Estimated by a model fitted to DFT

| Compound | System | Theory | Remark | Acceptor level (0/-1) below E_c [eV] |
|---|---|---|---|---|
| baddeleyite-type hafnium oxide | complex of Al substituting for Hf and Ni in an interstitial position | ML-estimated HSE06 | shallow levels aren't counted | 2.05 |